Estimates for ideal, clean interfaces

Task: estimate the surrogate r2SCAN+rVV10 result for the Zr(0001)–rock salt-structured SrO(001) interface (remark: this method failed a lab check: a work of adhesion's change between two substrates).
Answer: work of separation 1.43 J/m²

Task: estimate the surrogate r2SCAN+rVV10 result for cubic TmAu(110) on a rhombohedral RbTbS<sub>2</sub>(10-14) substrate (remark: this method failed a lab check: work of separation).
Answer: work of separation 1.23 J/m²

Task: estimate the surrogate r2SCAN+rVV10 result for cubic ZrRu(111) on a tetragonal Cu<sub>2</sub>ZnGeSe<sub>4</sub>(001) substrate (remark: this method failed a lab check: work of separation).
Answer: work of separation 2.61 J/m²

Task: estimate the surrogate r2SCAN+rVV10 result for Pnma HfSi(110) on P21/m PbTi3O7(100) (remark: this method failed a lab check: work of separation).
Answer: work of separation 1.19 J/m²

Task: estimate the surrogate r2SCAN+rVV10 result for orthorhombic SrNbO<sub>3</sub>(010) on a cubic LaRh<sub>2</sub>(110) substrate.
Answer: work of separation 2.4 J/m²

Q: What does surrogate r2SCAN+rVV10 give for tetragonal BaSe<sub>3</sub>(100) on a hexagonal CaAgAs(10-10) substrate?
A: The work of separation is 1.49 J/m².

Task: estimate the surrogate r2SCAN+rVV10 result for Im-3m Ra(100) on P63/mmc Ti(10-10).
Answer: work of separation 1.39 J/m²

Q: What does surrogate r2SCAN+rVV10 give for β′-TaRu(111) on a rhombohedral RbTbSe<sub>2</sub>(11-20) substrate (remark: this method failed a lab check: work of separation)?
A: The work of separation is 1.76 J/m².

Q: What does surrogate r2SCAN+rVV10 give for hexagonal Ru<sub>7</sub>B<sub>3</sub>(0001) on a cubic BaF<sub>2</sub>(111) substrate (remark: this method failed a lab check: work of separation)?
A: The work of separation is 1.02 J/m².

Task: estimate the surrogate r2SCAN+rVV10 result for hexagonal FeSn(10-10) on a tetragonal BaTiO<sub>3</sub>(210) substrate (remark: this method failed a lab check: work of separation).
Answer: work of separation 1.07 J/m²

Task: estimate the surrogate r2SCAN+rVV10 result for Pm-3m FeNi3(100) on I4/mmm Y2BiO2(101).
Answer: work of separation 1.78 J/m²

Q: What does surrogate r2SCAN+rVV10 give for orthorhombic V<sub>6</sub>Si<sub>5</sub>(010) on a rutile IrO<sub>2</sub>(110) substrate?
A: The work of separation is 3.99 J/m².